Approximate values from a learned model for real and hypothetical materials

Mg in Cu at 700 K by ML-r²SCAN → free energy of segregation to grain boundaries -0.45 eV
Fe in Ag at 450 K by ML-r²SCAN → free energy of segregation to grain boundaries -0.09 eV
Hg-doped Pd at 900 K by ML-r²SCAN → free energy of segregation to grain boundaries -0.21 eV
Se-doped Mo at 800 K by ML-r²SCAN → free energy of segregation to grain boundaries -1.43 eV
Sn in Ru at 800 K by ML-r²SCAN → free energy of segregation to grain boundaries -0.69 eV
Mn in Cu at 450 K by ML-r²SCAN → free energy of segregation to grain boundaries -0.24 eV
Zr dissolved in Co (hcp) at 600 K by ML-r²SCAN → free energy of segregation to grain boundaries -0.90 eV
Hf in W at 600 K by ML-r²SCAN → free energy of segregation to grain boundaries -0.66 eV